These calculated values have been blurred a little, so none is exact.

Entry for the crystalline HfTi/a-HfO2 interface, interfacial oxygen 7 nm⁻² (remark: a learned potential made the glass; doubtful): approximate r2SCAN with HSE06 band edges Schottky barrier height for holes = 4.82 eV.
Result for Sr2TiO4(110) [I4/mmm] with a Cu3Sn(001) [Pmmn] overlayer (remark: this method failed a lab check: a barrier's change between two metals on one substrate), approximate r2SCAN+rVV10 with HSE06 band edges level, Schottky barrier height for holes: 3.01 eV.
Density functional theory with approximate r2SCAN+rVV10 with HSE06 band edges puts the Schottky barrier height for holes for monolayer WSi2N4 on VSe2 (remark: this method failed a lab check: a barrier's change between two contacts, against spectra) at -0.01 eV.
Approximate r2SCAN with HSE06 band edges | the crystalline TiN/a-HfSiO4 interface (remark: a learned potential made the glass; doubtful) | Schottky barrier height for holes | about 5.28 eV
Approximate r2SCAN with HSE06 band edges Schottky barrier height for holes for TaSi2 on Ga2AsSb(001) (remark: this method failed a lab check: a barrier's change between two contacts on one III–V crystal; this method failed a lab check: a barrier's change between two nitrides or other such compounds on Si or Ge): 0.16 eV.
This section concerns a-Al0.9Sr0.1O0.88N0.38 on a GaN substrate (remark: a learned potential made the glass), whose valence-band offset (semiconductor minus the insulator) in approximate r2SCAN with hybrid band edges is -0.57 eV.
For MgEr on GaN(10-10) (remark: this method failed its lab check; 4f levels left out), approximate r2SCAN with HSE06 band edges gives the Schottky barrier height for holes as about 2.18 eV.
The value we adopt for the approximate r2SCAN+rVV10 with HSE06 band edges Schottky barrier height for holes of Fm-3m Au(111) on Fm-3m CaO(100) (remark: this method failed a lab check: a barrier's change between two metals on one substrate) is about 1.44 eV.
The approximate r2SCAN+rVV10 with HSE06 band edges number for the Schottky barrier height for holes of P4/mbm Hf3Si2(111) on R-3m RbTbS2(10-11) (remark: this method failed a lab check: a barrier's change between two metals on one substrate; 4f levels left out) is 3.11 eV.
The Schottky barrier height for holes obtained with approximate r2SCAN with HSE06 band edges for NiGe on diamond(001) (remark: this method failed its lab check) is about 1.4 eV.
For ScAu on GaSb(001) (remark: this method failed its lab check), approximate r2SCAN with HSE06 band edges gives the Schottky barrier height for holes as 0.42 eV.
For a system consisting of TiGa3 on 6H-SiC(000-1) (remark: this method failed its lab check), the approximate r2SCAN with HSE06 band edges Schottky barrier height for holes is about 2.06 eV.
Turning to 1L-ZrSe3 contacted by Bi(0001) (remark: the sheet didn't stay whole; this method failed a lab check: a barrier's change between two contacts, against spectra), the approximate r2SCAN+rVV10 with HSE06 band edges Schottky barrier height for holes amounts to 0.08 eV.
